Machine-learning estimates (not simulated directly):

Q: What does ML-DFT (r2SCAN) give for Ba24Zn5Ga7Cu (space group Pnma)?
A: The predicted energy gap is 0.00 eV.

Q: What does ML-DFT (r2SCAN) give for Zr27.4Ba5.3B4.9O52.4N10 glass (remark: a learned potential made the glass)?
A: The static k value is 20.7.